{"formula": "C15H14FB5O4", "sg": "C2/c, no. 15", "xc": "ML-r2SCAN+rVV10", "predicted band-gap energy [eV]": 3.5}
{"formula": "Ge2TeO6", "sg": "P31m, no. 157", "xc": "ML-DFT (r2SCAN)", "predicted band-gap energy [eV]": 2.6}
{"formula": "CaYHf2Rh4", "sg": "P2/m, no. 10", "xc": "ML-DFT (r2SCAN)", "predicted band-gap energy [eV]": 0.0}
{"formula": "Pd5Au4Sn", "sg": "P-4m2, no. 115", "xc": "ML-DFT (r2SCAN)", "predicted band-gap energy [eV]": 0.0}
{"formula": "Y3Sc9Co2Cu6", "sg": "Immm, no. 71", "xc": "ML-DFT (r2SCAN)", "predicted band-gap energy [eV]": 0.0}
{"formula": "Y5Lu6Be3Si3B", "sg": "C2/m", "xc": "ML-DFT (r2SCAN)", "predicted band-gap energy [eV]": 0.0}
{"formula": "Sc2Ga3Al3", "sg": "Pmmm, no. 47", "xc": "ML-DFT (r2SCAN)", "predicted band-gap energy [eV]": 0.0}
{"formula": "In2Si9Ni2Ge3Ru6", "sg": "P63/mmc", "xc": "ML-DFT (r2SCAN)", "predicted band-gap energy [eV]": 0.0}
{"formula": "PbSn2Po3", "sg": "I4/mmm, no. 139", "xc": "ML-r2SCAN+rVV10", "predicted band-gap energy [eV]": 0.0}
{"formula": "LaAl2In2", "sg": "I4/mmm, no. 139", "xc": "ML-DFT (r2SCAN)", "predicted band-gap energy [eV]": 0.0}
{"formula": "KSb3O5", "sg": "P21/c, no. 14", "xc": "ML-DFT (r2SCAN)", "predicted band-gap energy [eV]": 3.1}
{"formula": "Rb2BaTe2", "sg": "P1, no. 1", "xc": "ML-DFT (r2SCAN)", "predicted band-gap energy [eV]": 2.4}